formula & space group & system & theory & result \\
\hline
O$_8$SnTe$_3$ & Ia$\bar{3}$, cubic & at 300 kelvin & ML-r²SCAN & tunnelling percent of conductivity 36.0 \\
La$_2$ScSe$_6$Tl$_3$ & C2/m, monoclinic & - & ML-r2SCAN shifted to the HSE06 gap + spin-orbit coupling & onset of direct absorption at 1 per μm 2.42 eV \\
MgSr & Fm$\bar{3}$m, cubic & - & ML-PBEsol & Young's modulus 28.3 GPa \\
GaLa$_2$Ni$_3$Si$_4$ & P$\bar{4}$m2, tetragonal & - & ML-r²SCAN & reflectance (550 nm) 47.1 % \\